{"compound": "cubic titanium nitride (100) on a scheelite-type SrZnF4 (101) substrate", "method": "ML-r2SCAN+rVV10 with HSE06 band edges", "remark": "this method failed a lab check", "ΦBn [eV]": 0.98}
{"compound": "ZrTa2", "space_group": "Fd-3m", "system": "neutral Ta vacancy, Ta-rich", "method": "ML-r²SCAN", "defect formation enthalpy ΔHf [eV]": 2.67}
{"compound": "amorphous Ni47Ta45H8 at 2.889 g/cm³", "method": "ML-r2SCAN+rVV10", "remark": "a learned potential made the glass", "modulus of elasticity [GPa]": 230}
{"compound": "Na2CaGeO4", "space_group": "I-42m, tetragonal", "method": "ML-r²SCAN", "B0 [GPa]": 75}
{"compound": "MnPt3O8", "space_group": "R-3m, rhombohedral", "system": "substitutional titanium on the manganese site (Ti_Mn)", "method": "ML-r2SCAN with HSE06 band edges", "remark": "further charges may be stable", "charge-state transition level (−1/0) referenced to the VBM [eV]": 2.00}
{"compound": "body-centered cubic columbium", "system": "dilute W solute", "method": "ML-r²SCAN", "heat of solution with respect to the pure elemental solute [eV]": -0.05}
{"compound": "film of hafnium monosilicide on cadmium telluride (001)", "method": "ML-r²SCAN", "specific interfacial energy [J/m2]": 0.89}
{"compound": "CaGa6MoIrRu6", "space_group": "Pnma, orthorhombic", "method": "ML-r²SCAN", "shear modulus [GPa]": 76}
{"compound": "sodium uranate(V)", "space_group": "Pm-3m, cubic", "system": "Na and U on each other's sites, charge: 0", "method": "ML-r2SCAN+U", "defect formation energy E_form of a closely spaced antisite pair [eV]": 2.73}
{"compound": "film of ScNi on InAlAs2 (110)", "method": "ML-r²SCAN", "specific interfacial energy [J/m2]": -0.46}
{"compound": "Sr2GaGe3", "space_group": "Fmmm, orthorhombic", "method": "ML-r²SCAN", "E_form [eV per atom]": -0.54}
{"compound": "CrC4", "space_group": "Immm, orthorhombic", "method": "ML-r2SCAN+rVV10, quasi-harmonic to first order", "mean linear thermal expansion coefficient at 300 K from r2SCAN [ppm/°C]": 7.0}
{"compound": "cadmium (0001) on a dimolybdenum nitride (101) (anti-anatase structure) substrate", "method": "ML-r2SCAN+rVV10", "remark": "this method failed a lab check", "work of separation W_sep [J/m2]": 1.84}
{"compound": "In(101) on Sc2Si2O7(111) (thortveitite structure)", "method": "ML-r2SCAN+rVV10 with HSE06 band edges", "ΦBn [eV]": 1.91}
{"compound": "non-crystalline TeHfPbAlOx (Te:Hf:Pb:Al = 64:13:12:11)", "method": "ML-r2SCAN with HSE06's shift", "remark": "a learned potential made the glass; this method failed a lab check", "estimated Tauc bandgap Eg [eV]": 3.70}
{"compound": "NbMnAu2", "space_group": "P4/mmm, tetragonal", "method": "ML-r²SCAN", "remark": "without LO-TO splitting", "highest-frequency Γ mode without LO–TO splitting [cm-1]": 198}